We used a machine-learned model to estimate what the named method would give for every value below; these are not calculations or measurements. Some random noise has been added.

The ML-predicted HSE06 prediction for the neutral-pair binding energy of substitutional Sn on the Si site in the first coordination shell of an extra Al atom between lattice sites in 4H-SiC is about 0.5 eV.
ML-predicted HSE06 | the Hf adatom trapped at the Mo monovacancy in monolayer MoSe2 (remark: all defects neutral) | defect-pair binding energy | 6.77 eV
What does ML-predicted HSE06 give for the neutral-pair binding energy of interstitial H next to Te substituting for S in bulk 2H-MoS2? about 0.2 eV.
The ML-predicted HSE06 result for the neutral complex binding energy of a defect pair in monolayer WS2 with As at a site normally held by S next to an added C atom on top of the layer is about 0.11 eV.
